Compound; Theory; Remark; Result
cubic CaF₂(110)/orthorhombic PbZrO₃(100) interface; ML-r2SCAN+rVV10 with HSE06 band edges; -; hole barrier from CaF₂ into PbZrO₃ -3.88 eV
tetragonal Sr₄P₂O(101)/hexagonal MoTe₂(0001) interface; ML-r2SCAN+rVV10 with HSE06 band edges; -; hole barrier from Sr₄P₂O into MoTe₂ 0.56 eV
cubic PbS(100)/cubic MgAl₂O₄(100) interface; ML-r2SCAN+rVV10 with HSE06 band edges; -; hole barrier from PbS into MgAl₂O₄ 3.61 eV
tetragonal MgF₂(110)/rhombohedral CdCl₂(0001) interface; ML-r2SCAN+rVV10 with HSE06 band edges; -; hole barrier from MgF₂ into CdCl₂ -2.65 eV
hexagonal InN(11-20)/orthorhombic Al₂TiO₅(010) interface; ML-r2SCAN+rVV10 with HSE06 band edges; -; hole barrier from InN into Al₂TiO₅ 1.91 eV
Fm-3m Mg2Sn(111) on Fd-3m Si(100); ML-r2SCAN+rVV10 with HSE06 band edges; -; hole barrier from Mg₂Sn into Si 0.49 eV
Pnnm FeSe2(101) on P-3m1 La2O3(0001), fit 2; ML-r2SCAN+rVV10 with HSE06 band edges; -; hole barrier from FeSe₂ into La₂O₃ 1.56 eV
triclinic HfZrO₄(001) [baddeleyite (001)]/hexagonal CdS(10-10) interface; ML-r2SCAN+rVV10 with HSE06 band edges; -; hole barrier from HfZrO₄ into CdS -1.74 eV
I-42d AgInSe2(101) on F-43m GaSb(110); ML-r2SCAN+rVV10 with HSE06 band edges; -; hole barrier from AgInSe₂ into GaSb -0.91 eV
tetragonal MnO₂(100)/monoclinic HfZrO₄(001) [ferroelectric hafnia (100)] interface; ML-r2SCAN+rVV10 with HSE06 band edges; -; hole barrier from MnO₂ into HfZrO₄ 0.55 eV
trigonal CaZn₂As₂(0001)/tetragonal CuGaSe₂(101) interface; ML-r2SCAN+rVV10 with HSE06 band edges; -; hole barrier from CaZn₂As₂ into CuGaSe₂ 0.75 eV
P42/mnm MgF2(110) on Pnma SrV2O6(100); ML-r2SCAN+rVV10 with HSE06 band edges; -; hole barrier from MgF₂ into SrV₂O₆ -0.48 eV
rhombohedral NiTiO₃(0001)/cubic BaO(100) interface; ML-r2SCAN+rVV10 with HSE06 band edges; -; hole barrier from NiTiO₃ into BaO -1.08 eV
hexagonal ZnO(10-10)/monoclinic Cu₂GeSe₃(010) interface; ML-r2SCAN+rVV10 with HSE06 band edges; -; hole barrier from ZnO into Cu₂GeSe₃ -1.98 eV
Fm-3m BaS(100) on Pnnm OsSb2(010); ML-r2SCAN+rVV10 with HSE06 band edges; -; hole barrier from BaS into OsSb₂ -0.67 eV
monoclinic GdTaO₄(11-1)/tetragonal AlGaAs₂(112) [zincblende (110)] interface; ML-r2SCAN+rVV10 with HSE06 band edges; 4f levels left out; hole barrier from GdTaO₄ into AlGaAs₂ -3.74 eV
hexagonal BaAgSb(0001)/cubic InSb(110) interface; ML-r2SCAN+rVV10 with HSE06 band edges; -; hole barrier from BaAgSb into InSb 0.68 eV
cubic BaF₂(110)/tetragonal Sr₄As₂O(001) interface; ML-r2SCAN+rVV10 with HSE06 band edges; -; hole barrier from BaF₂ into Sr₄As₂O -6.17 eV
cubic HoNiSb(110)/Ca₂TiO₄(001) (I4/mmm) interface; ML-r2SCAN+rVV10 with HSE06 band edges; 4f levels left out; hole barrier from HoNiSb into Ca₂TiO₄ 3.38 eV
F-43m GaSb(110) on I4/mmm Ba2SnO4(001); ML-r2SCAN+rVV10 with HSE06 band edges; -; hole barrier from GaSb into Ba₂SnO₄ 2.67 eV
hexagonal CaTa₄O₁₁(11-20)/hexagonal LaSeF(0001) interface; ML-r2SCAN+rVV10 with HSE06 band edges; -; hole barrier from CaTa₄O₁₁ into LaSeF -2.24 eV
tetragonal CuBS₂(101)/tetragonal GeO₂(100) interface; ML-r2SCAN+rVV10 with HSE06 band edges; -; hole barrier from CuBS₂ into GeO₂ 3.23 eV
rhombohedral BaGeF₆(10-10)/orthorhombic Sc₂S₃(001) interface; ML-r2SCAN+rVV10 with HSE06 band edges; -; hole barrier from BaGeF₆ into Sc₂S₃ -5.44 eV
cubic MgO(100)/cubic RbH(100) interface; ML-r2SCAN+rVV10 with HSE06 band edges; -; hole barrier from MgO into RbH -0.80 eV
P21/c LaVO4(010) on P-3m1 BaMg2Sb2(10-11); ML-r2SCAN+rVV10 with HSE06 band edges; -; hole barrier from LaVO₄ into BaMg₂Sb₂ -4.52 eV
cubic ZnRh₂O₄(110)/monoclinic Te₂O₅(001) interface; ML-r2SCAN+rVV10 with HSE06 band edges; -; hole barrier from ZnRh₂O₄ into Te₂O₅ 1.45 eV
cubic CaO(100)/cubic Ge(100) interface; ML-r2SCAN+rVV10 with HSE06 band edges; -; hole barrier from CaO into Ge -3.22 eV
orthorhombic YAlO₃(110)/tetragonal SnO₂(100) interface; ML-r2SCAN+rVV10 with HSE06 band edges; -; hole barrier from YAlO₃ into SnO₂ 0.06 eV
cubic LaN(100)/hexagonal WSe₂(0001) interface; ML-r2SCAN+rVV10 with HSE06 band edges; -; hole barrier from LaN into WSe₂ 0.74 eV
rhombohedral BaB₂O₄(11-20)/rhombohedral Ba₂PCl(01-12) interface, lattice match 2; ML-r2SCAN+rVV10 with HSE06 band edges; -; hole barrier from BaB₂O₄ into Ba₂PCl -3.92 eV
cubic C(110)/orthorhombic MoO₃(100) interface; ML-r2SCAN+rVV10 with HSE06 band edges; -; hole barrier from C into MoO₃ 1.38 eV
cubic CdSe(110)/trigonal Si₃N₄(10-10) interface; ML-r2SCAN+rVV10 with HSE06 band edges; -; hole barrier from CdSe into Si₃N₄ 0.80 eV